ML estimates for known or invented materials (not first-principles results)

When strontium iron silicide (Sr<sub>2</sub>Fe<sub>2</sub>Si) (Cmmm) is calculated with ML-DFT (r2SCAN), the rigidity modulus is 24 GPa.

When the MgWO<sub>4</sub>(010)/TiAl(101) interface is calculated with ML-r2SCAN+rVV10 with HSE06 band edges, the Schottky barrier to the conduction band is 0.4 eV.

When a neutral vacancy on the selenium sublattice in lanthanum gold selenide (La<sub>4</sub>Au<sub>6</sub>Se<sub>5</sub>) (P31m) (Se-rich) is calculated with ML-DFT (r2SCAN), the defect formation enthalpy ΔH<sub>f</sub> is 2.8 eV.

We ran ML-r2SCAN+rVV10 on intermetallic Ru<sub>3</sub>Al<sub>2</sub> (P4/mbm) and found that its bulk modulus is 239 GPa.